Predictions of a model fitted to DFT.

According to ML-r2SCAN, the tantalum–germanium anti-site defect pair in Ta6GeBi in P4/nmm (charge: 0) has an energy to exchange two nearby atoms of 0.69 eV.